Surrogate-model predictions

formula & symmetry & system & method & remark & result \\
\hline
alpha-Al2O3 & R-3c & oxygen-site selenium complexed with a missing oxygen atom & ML-DFT-HSE06 & shallow levels aren't counted & (0/1−) level relative to the valence band maximum 7.39 eV \\
GaN & - & H_i diffusion, 1- charge state & surrogate DFT-r2SCAN & - & migration barrier 1.68 eV \\
ZnO & - & zinc-site molybdenum complexed with oxygen-site selenium & estimated DFT-HSE06 & - & E_bind for neutral pair from neutral constituents (energy cost of separating the pair) 0.21 eV \\
sinoite (Si2N2O) & - & silicon-site zirconium complexed with a missing nitrogen atom & estimated DFT-HSE06 & - & E_bind for p-type limit, EF = Ev (energy cost of separating the pair) 1.05 eV \\
3C-SiC & F-43m & Zn on Si's site next to interstitial H & ML-estimated DFT-HSE06 & - & E_bind for Zn_Si^2- + H_i^1+ -> (Zn_Si–H_i)^1- (energy cost of separating the pair) 2.32 eV \\
ZrO2 & P4_2/nmc & migration of the Cl_O–v_O pair, tetragonal, 3+ charge state & ML-DFT-HSE06 & - & migration barrier 1.35 eV \\
diamond (C) & - & chlorine on a lattice site complexed with oxygen on a lattice site & surrogate DFT-HSE06 & - & E_bind for Cl_C^2+ + O_C^0 -> (Cl_C–O_C)^2+ (energy cost of separating the pair) 4.74 eV \\
CaF2 & Fm-3m & Pt migration by the interstitial mechanism, fluorite-type, charge +2 & surrogate DFT-r2SCAN & - & migration barrier 2.12 eV \\
Si & - & boron on a lattice site complexed with copper on a lattice site & ML-predicted DFT-HSE06 & - & E_bind for B_Si^1- + Cu_Si^1+ -> (B_Si–Cu_Si)^0 (energy cost of separating the pair) 0.42 eV \\
Ge & - & lithium interstitial defect complexed with a vanadium interstitial defect & ML-DFT-HSE06 & - & E_bind for Li_i^1+ + vanadium_i^0 + e⁻ -> (Li_i–vanadium_i)^0 (energy cost of separating the pair) 0.51 eV \\
alpha-quartz SiO2 & P3_221 & missing oxygen atom complexed with a chromium interstitial defect & surrogate DFT-HSE06 & - & E_bind for v_O^0 + Cr_i^0 -> (v_O–Cr_i)^0 (energy cost of separating the pair) 1.19 eV \\
zinc-blende CdTe & F-43m & vacancy of Te next to interstitial O & ML-DFT-HSE06 & shallow levels aren't counted & (2+/0) level relative to the valence band maximum 0.98 eV \\